Learned estimates of DFT results for real and hypothetical materials (not calculations).

Task: estimate the ML-r2SCAN+rVV10 result for rhombohedral Sn3Mo(PO4)6 [R3, no. 146].
Answer: shear modulus 40.9 GPa

Q: What does ML-r2SCAN+rVV10 give for Y4GeIn2S [P2/m]?
A: The plasma frequency is 3.12 eV.

Task: estimate the ML-PBE0 result for SrTm2O4 [Cmcm].
Answer: electronic permittivity 3.63

Task: estimate the ML-r²SCAN result for tetragonal Mn6AlSi(1 1 0) [P4/mmm, no. 123].
Answer: work function 4.13 eV

Q: What does ML-r2SCAN+rVV10 give for monoclinic VSiS3 [P2_1/m, no. 11] (T = 300 K)?
A: The isotopically pure lattice thermal conductivity is 14.5 W/(m K).

Task: estimate the ML-r2SCAN+U result for trigonal LaCoSeO6 [P312, no. 149] (remark: without LO-TO splitting).
Answer: highest zone-center phonon 734 cm⁻¹

Task: estimate the ML-r2SCAN+rVV10 result for glassy As28Sb21Se51 (remark: a learned potential made the glass).
Answer: density 4.89 g/cm³

Q: What does ML-r²SCAN give for hexagonal K3Ir2H9 [P6_3/mmc, no. 194]?
A: The electronic permittivity is 3.16.

Q: What does ML-r2SCAN+U give for hexagonal Co3SnO8 [P6_3mc, no. 186]?
A: The shear modulus is 72 GPa.

Q: What does ML-r2SCAN+rVV10 give for triclinic ordered InTe0.5Se2.5 [P-1, no. 2]?
A: The shear modulus is 13.3 GPa.

Task: estimate the ML-r²SCAN result for hexagonal SrCu3Al2(21-30) [P6/mmm, no. 191].
Answer: work function 3.11 eV

Q: What does ML-r²SCAN give for orthorhombic Y4InP3 [Pmm2, no. 25]?
A: The estimated band gap is 0.00 eV.

Q: What does ML-r²SCAN give for YSi on GaAs(110)?
A: The interface energy is -0.60 J/m².

Q: What does ML-r²SCAN give for antifluorite Rh2P(1 0 0)?
A: The work function is 4.87 eV.

Task: estimate the ML-r²SCAN result for hexagonal ThFe3Al2(21-30) [P6/mmm, no. 191].
Answer: work function 3.62 eV

Task: estimate the ML-r2SCAN+rVV10 with HSE06 band edges result for an oxygen monovacancy (V_O) in trigonal ZnO2 [P-3m1, no. 164] (remark: further charges may be stable).
Answer: transition level above valence band (+1/0) 0.60 eV

Q: What does ML-GGA-PBEsol give for tetragonal Li4CuZnSi2 [P-4m2, no. 115]?
A: The estimated band gap is 0.00 eV.

Q: What does ML-r²SCAN give for monoclinic CsYBr3NO12 [P2_1/c, no. 14]?
A: The shear modulus is 12.8 GPa.

Q: What does ML-r²SCAN give for a dilute Ti solute in In [I4/mmm]?
A: The heat of solution from its element is 0.28 eV.

Task: estimate the ML-r²SCAN result for K9Na3B4As8 [C2/m].
Answer: formation energy -0.52 eV per atom

Q: What does ML-r²SCAN give for perovskite CaSnO3(1 0 2) (from the bulk band edges)?
A: The ionization energy is 6.51 eV.

Q: What does ML-r2SCAN+U give for monoclinic Na4Ta2Cu2Ni2O9 [P2/m, no. 10]?
A: The estimated band gap is 1.22 eV.

Task: estimate the ML-r²SCAN result for rhombohedral Cu2BiSe2(0001) [R-3m, no. 166].
Answer: surface energy 0.13 J/m²

Q: What does ML-r2SCAN+U give for Al17SnO24 [Imm2]?
A: The hole mass is 11.8 m_e.